Output of a DFT surrogate for materials that may not exist (not calculations)

Formula	Space group	Method	Result
calcium zinc silver germanide (Ca2Zn4Ag3Ge)	Amm2	ML-r²SCAN	plasma energy ħω_p 4.54 eV
Y3CoIn3Ge2	P-62m	ML-r²SCAN	plasma energy ħω_p 2.40 eV
Sc-Cu-Zn compound ScCu2Zn6	Immm	ML-r²SCAN	plasma energy ħω_p 5.44 eV
tantalum platinum boride (TaPt2B2)	I4/mmm	ML-r²SCAN	plasma energy ħω_p 5.83 eV
europium aluminum silicide (EuAl2Si2)	P-3m1	ML-r²SCAN	plasma energy ħω_p 2.55 eV
Zr2Sc2Ta3N5	R-3m	ML-r2SCAN+rVV10	plasma energy ħω_p 4.00 eV
Sr5Mg10Sc6Ga4Ag3	P4/mmm	ML-r²SCAN	plasma energy ħω_p 2.42 eV
strontium titanium nitride (Sr2Ti6N9)	Pmmm	ML-r²SCAN	plasma energy ħω_p 2.19 eV
Al-Zn-Ta compound AlZn2Ta2	P4/nmm	ML-r²SCAN	plasma energy ħω_p 4.22 eV
Ti2Ag3Zn3	Pmmm	ML-r²SCAN	plasma energy ħω_p 3.62 eV
La-Fe-Ru compound La2FeRu3	Fm-3m	ML-r²SCAN	plasma energy ħω_p 3.61 eV
ordered Sr0.5Ca0.5Al2	F-43m	ML-r²SCAN	plasma energy ħω_p 5.63 eV
Ag4Ir2In5	P2/m	ML-r²SCAN	plasma energy ħω_p 4.54 eV
Zn-Ni-Rh compound Zn14Ni7Rh3	R-3m	ML-r²SCAN	plasma energy ħω_p 3.93 eV
strontium cobalt nitride (Sr2CoN)	P4/mmm	ML-r2SCAN+rVV10	plasma energy ħω_p 1.89 eV
Y-Pt-In-Sn compound Y2Pt3InSn4	P-4m2	ML-r²SCAN	plasma energy ħω_p 4.08 eV
MnZnGa4Ag7Ir5	P4/mmm	ML-r²SCAN	plasma energy ħω_p 4.25 eV
Mn2IrAl	F-43m	ML-r²SCAN	plasma energy ħω_p 3.56 eV
Nb4PTe4	Pbam	ML-r2SCAN+rVV10	plasma energy ħω_p 1.76 eV
scandium tin silicide (Sc5Sn3Si)	P6_3/mcm	ML-r²SCAN	plasma energy ħω_p 2.16 eV
La-Ni-Pd-Al compound LaNiPdAl	R3m	ML-r²SCAN	plasma energy ħω_p 4.78 eV
Nb3B4MoIr	Cm	ML-r²SCAN	plasma energy ħω_p 3.69 eV
Sc5Mn2SnPd8	P4/mmm	ML-r2SCAN, from the Fermi surface	mean free-carrier plasma frequency ωpl 4.32 eV
Ca7La5Zn7Cu2Sn7	Immm	ML-r²SCAN	plasma energy ħω_p 1.82 eV